At the ML-r²SCAN level, Ti6Mn3Al15Pb in Fm-3m, no. 225 shows a solar absorptance of an opaque sample of 43 %.
At the ML-r²SCAN level, CaLaMg4Pt2 in Amm2, no. 38 shows a solar absorptance of an opaque sample of 37 %.
At the ML-r²SCAN+rVV10 level, Cu15Ag3Bi2Au3O8 in P4/mmm, no. 123 shows a solar absorptance of an opaque sample of 57 %.
At the ML-r²SCAN level, La5Cu2Sb in I4/mcm, no. 140 shows a solar absorptance of an opaque sample of 40 %.
At the ML-r²SCAN level, Ca3Ni8Pt in R-3m, no. 166 shows a solar absorptance of an opaque sample of 38 %.
According to ML-r²SCAN, La2RuZn3Ag4 in P-4m2 has a solar absorptance of an opaque sample of 34 %.
According to ML-r²SCAN, SmAuGe2 in Cmcm, no. 63 has a solar absorptance of an opaque sample of 39 %.
According to ML-r²SCAN, Zr2Ti3Co4Si7 in P-6, no. 174 has a solar absorptance of an opaque sample of 46 %.
According to ML-r²SCAN, WRuPd2 in Cmcm, no. 63 has a solar absorptance of an opaque sample of 35 %.
At the ML-r²SCAN level, MgAu2In2 in Pmmn, no. 59 shows a solar absorptance of an opaque sample of 28 %.
According to ML-r²SCAN, Ta4Mo in I4/m, no. 87 has a solar absorptance of an opaque sample of 36 %.
At the ML-r²SCAN level, YScMg4Zn2 in P-4m2, no. 115 shows a solar absorptance of an opaque sample of 42 %.
According to ML-r²SCAN, CaRh2GaLa in I4mm, no. 107 has a solar absorptance of an opaque sample of 46 %.
According to ML-r²SCAN, Y10CoAl3 in P63/mmc, no. 194 has a solar absorptance of an opaque sample of 43 %.
According to ML-r²SCAN, Sr5Al8Co2Ni4Ge10 in I4/mmm, no. 139 has a solar absorptance of an opaque sample of 48 %.
According to ML-r²SCAN, Cs2GdBi4Rh4Au2 in P2/m, no. 10 has a solar absorptance of an opaque sample of 52 %.